Estimates, from a fitted model

For each compound: ML-estimated heat conductivity [W/(m K)]; ML-estimated formation energy [eV per atom]
EuLiSi: 3.11 -0.56
I-42d ZnSn0.98Ge0.02P2: 7.7 -0.31
Pt0.42Zr0.58: 4.46 -1.0
rubidium lead trifluoride: 1.00 -2.6
Cu3Fe3Ge2Se8: 2.06 -0.34
LiCSeO3F3: 1.19 -1.7
InCo4O12: 3.90 -0.9
Mg2SrAs2: 5.8 -1.1
TaC0.392Ni0.588: 15.6 -0.45
Zn0.89Be0.11Se: 5.1 -0.9
BiReCr: 6.2 0.19
SnZnBAs2P: 4.31 -0.18
Al0.1In0.9Cu0.75Ag0.2Te2: 1.60 -0.34
TmY3Ca4O10: 1.83 -3.6
TmPdAs: 2.34 -1.2
In0.23Ga0.77P: 20.0 -0.48
Co2Ga4Zn3O12: 5.4 -2.0
Ca3In3P5: 2.87 -0.9
Ca(KO)2: 3.65 -2.1
Cd0.32Hg0.68Te: 0.97 -0.27
NiZn3O4: 8.0 -1.6
Pna21 Li0.7Ag0.3LaSe2: 0.94 -1.8
Co12Sr2P7: 3.48 -0.68
F-43m BiCdZr: 10.4 -0.38